Learned estimates of DFT results for known or invented materials (not simulated directly).

crystal  space group  theory  solar absorptance of an opaque sample [%]
SrGaCu₁₁Si₂Rh₃  Fdd2, no. 43  ML-r2SCAN meta-GGA  38
SrRhC2  Cc  ML-r2SCAN meta-GGA  61
Sb10Si7  P-31m  ML-r2SCAN meta-GGA  47
Ti₄Te₅S  C2/m, no. 12  ML-r2SCAN meta-GGA  52
NbPt₉Si₂  C2, no. 5  ML-r2SCAN meta-GGA  42
YCu4B  Pmmm  ML-r2SCAN meta-GGA  31
Zr3AuC  Pm-3m  ML-r2SCAN meta-GGA  51
Ca₄La₂Y₂Al₁₉  Pm, no. 6  ML-r2SCAN meta-GGA  37
YbPd₃Au₂  P6/mmm, no. 191  ML-r2SCAN meta-GGA  39
Sc₃ZnAl₃Si₂  P6̄2m, no. 189  ML-r2SCAN meta-GGA  44
ZnFe₁₆Bi₇B₄  P3̄m1, no. 164  ML-r2SCAN meta-GGA  41
Sr₆Al₂Sb  C2/m, no. 12  ML-r2SCAN meta-GGA  53
Ti5Ru4Ir  P4/mmm  ML-r2SCAN meta-GGA  43
Li₃Ni₂Ge₃  Cmcm, no. 63  ML-r2SCAN meta-GGA  41
La₄RhSi  C2/c, no. 15  ML-r2SCAN meta-GGA  41
TaBi₄MoPt₁₈  P2/m, no. 10  ML-r2SCAN meta-GGA  39